# Machine-learning estimates for real and hypothetical materials

Calculations on the (100) face of AgNaF<sub>4</sub> (I4/mcm, No. 140) (from the bulk band edges) with ML-DFT-HSE06 yield an ionization potential of 10.45 eV.

With ML-r2SCAN+rVV10, we obtain for amorphous magnesium lanthanum oxynitride (La/(Mg+La) = 0.28, N/(N+O) = 0.21) (remark: a learned potential made the glass) a formation energy of -2.56 eV/atom.

With an ML model of a dielectric-dependent hybrid + SOC, we obtain for a Ba<sub>0.5</sub>Ca<sub>0.5</sub>Zr<sub>0.75</sub>Hf<sub>0.25</sub>O<sub>3</sub>/SrHfO<sub>3</sub> heterostructure, pseudomorphic on GdScO<sub>3</sub>(001) (remark: this method failed a lab check) an electron barrier from the first layer into the second of 0.73 eV.

With ML-DFT-r2SCAN, we obtain for neutral V<sub>Cu</sub> in Ga<sub>2</sub>CuRhLa (P2<sub>1</sub>/m, No. 11) (under copper-rich conditions) a formation energy of 0.72 eV.

With ML-r2SCAN with HSE06 band edges, we obtain for the interface between HfB<sub>2</sub> and Si(001), with S segregation (remark: this method failed a lab check) an electron barrier of 0.36 eV.

Calculations on In2Pd8Te (P4/mmm) with ML-DFT-r2SCAN yield a plasma frequency of 3.19 eV.

With ML-r2SCAN+rVV10, we obtain for the (21-31) face of K<sub>2</sub>SnS<sub>6</sub>H<sub>6</sub> (R-3, No. 148) an ionization potential of 5.46 eV.

With ML-DFT-r2SCAN, we obtain for the (10-12) face of GdAsSn (P6<sub>3</sub>/mmc, No. 194) a work function of 3.85 eV.

With ML-DFT-HSE06, we obtain for PbLa<sub>5</sub>Na<sub>4</sub>C<sub>2</sub>Cl<sub>15</sub> (P-6, No. 174) a predicted band gap of 3.44 eV.

Calculations on amorphous phosphorus hafnium oxynitride (Hf/(P+Hf) = 0.42, N/(N+O) = 0.12) with ML-r2SCAN with HSE06's shift (remark: a learned potential made the glass; this method failed a lab check) yield a predicted Tauc gap of 5.31 eV.

With ML-r2SCAN with HSE06's shift, we obtain for a-Bi<sub>0.5</sub>Ba<sub>0.26</sub>Hf<sub>0.24</sub>O<sub>1.49</sub> (remark: a learned potential made the glass; this method failed a lab check) a predicted Tauc gap of 3.36 eV.

Calculations on Ta<sub>4</sub>Hf<sub>3</sub>Ba<sub>8</sub>O<sub>24</sub> (P-3m1, No. 164) with ML-DFT-r2SCAN yield a predicted band gap of 3.64 eV.